Surrogate-model predictions for known or invented materials

Calculations on CaPO₃F (P2₁/c) with ML-r²SCAN+rVV10 yield a formation energy with spin-orbit coupling of -3.1 eV/atom.

With ML-r²SCAN+rVV10, we obtain for TcTe₆Cl₃ (R3̄c) a formation energy with spin-orbit coupling of -0.4 eV/atom.

Calculations on Cd₃ZnMg₂ICl₁₁ (R3̄m) with ML-r²SCAN+rVV10 yield a formation energy with spin-orbit coupling of -1.6 eV/atom.

With ML-DFT (r2SCAN), we obtain for Mn2CoB4 (Pmmm) a formation energy with spin-orbit coupling of -0.3 eV/atom.

With ML-r²SCAN+U, we obtain for NiTe₆O₁₃ (R3̄) a formation energy with spin-orbit coupling of -1.1 eV/atom.

With ML-r²SCAN+rVV10, we obtain for TlNaTe3 (C2/c) a formation energy with spin-orbit coupling of -0.4 eV/atom.

Calculations on ordered Ba₀.₅Sr₀.₅Al₂ (Imm2) with ML-DFT (r2SCAN) yield a formation energy with spin-orbit coupling of -0.3 eV/atom.

Calculations on InK2Tl3I6 (P-3) with ML-r²SCAN+rVV10 yield a formation energy with spin-orbit coupling of -0.9 eV/atom.